A fitted model's guesses for materials that may not exist.

Pd4Au4In in I4/mmm was studied in ML-r2SCAN, where its root-mean-square Fermi velocity equals 8.7 ×10⁵ m/s.